1. monoclinic Na4Yb2C9(001) slab in No. 12: an ML model of the study of adsorption in HSE06 (starting from r²SCAN+rVV10's structures) adsorption energy E_ads of CO calculated with the HSE06 hybrid functional -0.39 eV
2. β-Al0.5In0.5GaO3/β-Al0.25Ga1.75O3 heterostructure, pseudomorphic on β-Al1.5In0.25Ga0.25O3(010): an ML model of a dielectric-dependent hybrid with spin–orbit coupling (remark: this method failed a lab check) conduction-band offset (β-Al0.25Ga1.75O3 minus β-Al0.5In0.5GaO3) 0.44 eV
3. tetragonal NaCd4Ag7Sn4Se16 in No. 82, point defect Ag(Cd), in the growth limit that most favours this defect: ML-r²SCAN with HSE06 band edges (remark: further charges may be stable) formation energy ΔEf with the Fermi level at the center of the bandgap 0.33 eV
4. Ti2NbNi2 in P4/mbm: ML-r²SCAN predicted energy band gap 0.00 eV
5. rhombohedral Ga6MoO12 in No. 148: ML-r²SCAN, quasi-harmonic to first order αV/3 at 300 K (r2SCAN) 10.1 ppm/K
6. orthorhombic Ca2Y4PdAg in No. 38: ML-r²SCAN heat of formation -0.27 eV atom⁻¹
7. tetragonal Ti4BiZn in No. 123: ML-r²SCAN predicted energy band gap 0.00 eV
8. Zn16Sn8O31Se in Cm: ML-r²SCAN compression modulus 154 GPa
9. 1L-antimonene in contact with Bi (0001): ML-r²SCAN+rVV10 unrelaxed W_sep 0.31 J/m^2
10. monoclinic Ca2Ir3Si5(001) slab in No. 15: ML-RPBE RPBE-calculated nitrogen adsorption energy ΔE_N* -0.36 eV
11. orthorhombic Ce4N2Te3 in No. 62, temp. 300 K: ML-r²SCAN+rVV10 κ_lat without phonon-isotope scattering 1.52 W/(m·K)
12. Ni alloyed with Sr (T = 450 K): ML-r²SCAN free energy of solute segregation to grain boundaries -2.21 eV
13. orthorhombic Ba3BN3 in No. 51, point defect B(Ba): ML-HSE06 (remark: further charges may be stable) (+/0) thermodynamic transition level above the valence band edge 1.50 eV
14. tetragonal Ga2GeSe(102) slab in No. 122: ML-r²SCAN+rVV10 E_surf 0.80 J/m^2
15. tetragonal SrCaS2 in No. 141, point defect S(i): ML-r²SCAN with HSE06 band edges (remark: further charges may be stable) (0/-) thermodynamic transition level above the valence band edge 2.75 eV
16. BP (110) with a W (110) overlayer: ML-r²SCAN+rVV10 with HSE06 band edges n-type SBH 1.24 eV
17. Mg2CoCu11Ru2 in F-43m, (210) surface: ML-r²SCAN WF 4.35 eV
18. monoclinic TlAl7Cr7VSb8O48 in No. 5: ML-r²SCAN+U compression modulus 221 GPa
19. monoclinic La3Sb3N in No. 12: ML-r²SCAN+rVV10 compression modulus 54 GPa
20. Y2Pd9Sb in P4/mmm, (110) surface: ML-PBEsol E_surf 1.64 J/m^2
21. cubic Ti3Al2Sb(520) slab in No. 213: ML-r²SCAN WF 3.98 eV
22. cubic perovskite TlCaF3: ML-r²SCAN+U (remark: without LO-TO splitting) highest-frequency Γ mode without LO–TO splitting 385 cm⁻¹
23. orthorhombic Sm(OH)2Cl in No. 62, O vacancy migration, ion charge: -2, path: the easiest: ML-r²SCAN on a learned potential's paths migration barrier Em 0.56 eV
24. triclinic Zr2O4(CO2) in No. 2: ML-r²SCAN shear modulus G 60 GPa
25. crystalline WPbN2/amorphous HfSiO4, with 2 O/nm² at the interface: ML-r²SCAN (remark: a learned potential made the glass; this method failed a lab check) metal gate effective work function 4.72 eV
26. Sr4Bi2O in I4/mmm: ML-r²SCANh static dielectric constant ε0 24.2
27. amorphous B0.7Nb0.3O1.65 on top of 4H-SiC: ML-r²SCAN with hybrid band edges (remark: a learned potential made the glass; this method failed a lab check) CBO (B0.7Nb0.3O1.65 minus 4H-SiC) 0.69 eV
28. 1L-α-In2Se3 (tetrahedral In down) in contact with TiC (100): ML-r²SCAN+rVV10 with HSE06 band edges (remark: this method failed a lab check) n-type SBH 0.55 eV
29. monoclinic YCoB2O6 in No. 14, point defect O(i): ML-r²SCAN with HSE06 band edges (remark: further charges may be stable) (+/0) thermodynamic transition level above the valence band edge 1.11 eV
30. monoclinic Ti3NiGe3(001) slab in No. 12: an ML model of the study of adsorption in HSE06 (starting from r²SCAN's structures) HSE06 ΔE_ads(S) -1.93 eV
31. YCuSnSeS2 in Cmcm: ML-HSE06 predicted energy band gap 1.89 eV
32. orthorhombic Ba5Sb2O2 in No. 46: ML-r²SCAN+rVV10 hole effective mass 0.68 m_0